Rough figures, taken from calculations and perturbed at random.

The valence-band offset (BP minus SrTa<sub>2</sub>O<sub>6</sub>) that approximate r2SCAN+rVV10 with HSE06 band edges assigns to the BP(110)/SrTa<sub>2</sub>O<sub>6</sub>(100) heterointerface is about 3.7 eV.
For the La<sub>2</sub>Hf<sub>2</sub>O<sub>7</sub>(110)/cubic PbTiO<sub>3</sub>(110) heterointerface, the valence-band offset (La<sub>2</sub>Hf<sub>2</sub>O<sub>7</sub> minus PbTiO<sub>3</sub>) at the approximate r2SCAN+rVV10 with HSE06 band edges level of theory is about -0.83 eV.
Evaluating the valence-band offset (CaCN<sub>2</sub> minus GdVO<sub>4</sub>) for the CaCN<sub>2</sub>(11-20)/GdVO<sub>4</sub>(100) heterointerface (remark: 4f levels left out) with approximate r2SCAN+rVV10 with HSE06 band edges gives about 3.07 eV.
Property: valence-band offset (CaPtO<sub>3</sub> minus BP); system: the CaPtO<sub>3</sub>(001)/BP(100) heterointerface; approximate r2SCAN+rVV10 with HSE06 band edges value: about -0.30 eV.
Using approximate r2SCAN+rVV10 with HSE06 band edges, we find that the valence-band offset (CaAgP minus TiS<sub>2</sub>) for P-62m CaAgP(0001) on P-3m1 TiS2(0001) is 0.4 eV.
The approximate r2SCAN+rVV10 with HSE06 band edges prediction for the valence-band offset (CaCd<sub>2</sub>P<sub>2</sub> minus TiS<sub>3</sub>) of the CaCd<sub>2</sub>P<sub>2</sub>(10-11)/TiS<sub>3</sub>(001) heterointerface is 0.7 eV.
